Machine-learning estimates, not calculations

Cu(001)/fluorite-structured CeO2(111) / ML-predicted r2SCAN+rVV10 (remark: this method failed a lab check: a work of adhesion's change between two substrates) / work of separation 1.5 J/m²
Pnma Ru4Si3(001) on Pnnm InS(101) / ML-predicted r2SCAN+rVV10 (remark: this method failed a lab check: work of separation) / work of separation 1.6 J/m²
cubic MgAg(110) on top of tetragonal YSi2(103) / ML-predicted r2SCAN+rVV10 / work of separation 1.6 J/m²
HfO2(110) [Pca2_1] on top of rhombohedral B(01-12) / ML-predicted r2SCAN+rVV10 / work of separation 2.7 J/m²
hexagonal YSi2(10-11) on top of trigonal Pr2O2Se(0001) / ML-predicted r2SCAN+rVV10 (remark: this method failed a lab check: work of separation) / work of separation 1 J/m²
tetragonal TiSb2(110) on top of orthorhombic Al4CO4(010) / ML-predicted r2SCAN+rVV10 (remark: this method failed a lab check: work of separation) / work of separation 0.9 J/m²
hexagonal C(0001) on top of monoclinic ZrO2(110) / ML-predicted r2SCAN+rVV10 (remark: this method failed a lab check: work of separation) / work of separation 0.4 J/m²
cubic SrHg(100) on top of cubic Si(100) / ML-predicted r2SCAN+rVV10 (remark: this method failed a lab check: work of separation) / work of separation 3 J/m²
orthorhombic BeSiN2(010) on top of orthorhombic AgCd2GaS4(100) / ML-predicted r2SCAN+rVV10 / work of separation 1.2 J/m²
cubic PbSe(111) on top of rhombohedral ZnTiO3(0001) / ML-predicted r2SCAN+rVV10 / work of separation 0.6 J/m²
cubic Pd3Sn(110) on top of cubic Nb(110) / ML-predicted r2SCAN+rVV10 / work of separation 4 J/m²
cubic Pd(110) on top of rhombohedral CsICl2(01-12) / ML-predicted r2SCAN+rVV10 (remark: this method failed a lab check: work of separation) / work of separation 1.2 J/m²
Pm-3m TbZn(110) on F-43m InAs(110) / ML-predicted r2SCAN+rVV10 (remark: this method failed a lab check: work of separation) / work of separation 1.7 J/m²
CuZn(110)/wurtzite-structured ZnO(11−20) / ML-predicted r2SCAN+rVV10 (remark: this method failed a lab check: a work of adhesion's change between two substrates) / work of separation 1.3 J/m²
cubic ZrN(100) on top of orthorhombic CuSe2(001) / ML-predicted r2SCAN+rVV10 / work of separation 1.9 J/m²
cubic Al(110) on top of cubic Fe3Si(100) / ML-predicted r2SCAN+rVV10 / work of separation 3.7 J/m²
cubic FeRh(110) on top of hexagonal Ti3SiC2(0001) / ML-predicted r2SCAN+rVV10 / work of separation 4.3 J/m²
cubic Mo(100) on top of tetragonal W5Si3(110) / ML-predicted r2SCAN+rVV10 / work of separation 4.9 J/m²
cubic Ta(100) on top of hexagonal PtSn(10-10) / ML-predicted r2SCAN+rVV10 / work of separation 3.4 J/m²
cubic SrTl(110) on top of cubic Mg2Si(110) / ML-predicted r2SCAN+rVV10 (remark: this method failed a lab check: work of separation) / work of separation 1.2 J/m²
orthorhombic BaTiO3(010) on top of cubic Tl2PtCl6(110) / ML-predicted r2SCAN+rVV10 / work of separation 0.4 J/m²
tetragonal W2B(001) on top of monoclinic Gd3BiO3(100) / ML-predicted r2SCAN+rVV10 (remark: this method failed a lab check: work of separation) / work of separation 3.1 J/m²
cubic Ni3Si(110) on top of SiO2(110) [I-42d] / ML-predicted r2SCAN+rVV10 (remark: this method failed a lab check: work of separation) / work of separation 1.9 J/m²
SiO2(100) [I-42d] on top of tetragonal WO3(001) / ML-predicted r2SCAN+rVV10 / work of separation 1.5 J/m²